Learned estimates of DFT results for materials that may not exist (not simulated directly)

compound & symmetry & case & functional & four phonon percent of heat carrying phonons scattering \\
\hline
Mg₂MnC₃N₆ & P6₃/mcm & temperature: 300 K & ML-r²SCAN & 21.6 \\
Ra₆Ba₄P₅N₁₅ & Cmce & temperature: 300 K & ML-r²SCAN & 9.8 \\
ErInZnSe₄ & I4̄ & temperature: 300 K & ML-r2SCAN+rVV10 & 11.3 \\
PdFeV₂O₆ & R3 & temperature: 300 K & ML-r2SCAN+U & 4.13 \\
BaPoO₃ & Pnma & temperature: 300 K & ML-r²SCAN & 16.9 \\
TiV2In2GeO12 & Cc & at 300 K & ML-r²SCAN & 9.0 \\
SnBeLi₂Te₄ & I4̄2m & temperature: 300 K & ML-r²SCAN & 15.7 \\
La₂SrSe₄ & I4̄2d & temperature: 300 K & ML-r2SCAN+rVV10 & 7.4 \\
Mg₆N₂Te₃ & R3̄c & temperature: 300 K & ML-r2SCAN+rVV10 & 7.3 \\
GdSeF & P4/nmm & temperature: 300 K & ML-r²SCAN & 7.4 \\
CoMnAsO₆ & P4₂/nmc & temperature: 300 K & ML-r2SCAN+U & 2.95 \\
CuSr₂F₈ & Immm & temperature: 300 K & ML-r²SCAN & 18.2 \\
GdB₃SbN & Pm & temperature: 300 K & ML-r2SCAN+rVV10 & 4.90 \\
Rb2ZrAs2S6 & P-3 & at 300 K & ML-r2SCAN+rVV10 & 15.0 \\
TbRbO₂ & R3̄m & temperature: 300 K & ML-r²SCAN & 13.1 \\
Rb₃GdAs₂O₈ & P2₁/m & temperature: 300 K & ML-r²SCAN & 20.1 \\
Ba3Sc2WO9 & P-3m1 & at 300 K & ML-r²SCAN & 7.9 \\
Ca₃SiO₄F₂ & Pnma & temperature: 300 K & ML-r²SCAN & 14.0 \\
TaSnCrO₆ & P4₂nm & temperature: 300 K & ML-r2SCAN+U & 3.45 \\
Mg₃TeO₆ & I4₁/acd & temperature: 300 K & ML-r²SCAN & 4.70 \\
BaSiTe₃ & P3̄1m & temperature: 300 K & ML-r2SCAN+rVV10 & 16.4 \\
Pb₂Rb₂O₃ & Pnma & temperature: 300 K & ML-r2SCAN+rVV10 & 12.2 \\
Mg3V2O8 & P21/c & at 300 K & ML-r²SCAN & 3.84 \\
VNiSbO6 & P-31c & at 300 K & ML-r2SCAN+U & 4.88 \\
AgYSSe & P2₁ & temperature: 300 K & ML-r2SCAN+rVV10 & 14.8 \\
TiVCrBO7 & P-4m2 & at 300 K & ML-r2SCAN+U & 4.69 \\
K2LiPO4 & Cmc21 & at 300 K & ML-r²SCAN & 24.4 \\
AlCa₃P₃ & Cmce & temperature: 300 K & ML-r²SCAN & 6.2 \\
SiCl₂O & P1 & temperature: 300 K & ML-r²SCAN & 32.9 \\
TiTl₄O₃S & P2₁/m & temperature: 300 K & ML-r2SCAN+rVV10 & 20.7 \\
ZrCu₂Ba₂Se₅ & C2/m & temperature: 300 K & ML-r2SCAN+rVV10 & 12.3 \\
Al₂NiO₅ & P2₁/m & temperature: 300 K & ML-r2SCAN+U & 2.47 \\